Predictions of a model fitted to DFT (not first-principles results).

Compound; Method; Remark; Result
In₀.₁₈₇₅Ga₀.₈₁₂₅As₀.₅₆₂₅P₀.₄₃₇₅/HgₓZn₁₋ₓS (x = 0.125) heterojunction, strained to GaAs (001); ML-HSE06 + SOC; this method failed a lab check; conduction band offset Ec(Hg₀.₁₂₅Zn₀.₈₇₅S) − Ec(In₀.₁₈₇₅Ga₀.₈₁₂₅As₀.₅₆₂₅P₀.₄₃₇₅) -0.10 eV
AlₓGa₁₋ₓSb (x = 0.375)/In₀.₈₇₅Ga₀.₁₂₅As₀.₇₅Sb₀.₂₅ heterojunction, strained to InP (001); ML-HSE06 + SOC; this method failed a lab check; conduction band offset Ec(In₀.₈₇₅Ga₀.₁₂₅As₀.₇₅Sb₀.₂₅) − Ec(Al₀.₃₇₅Ga₀.₆₂₅Sb) -1.00 eV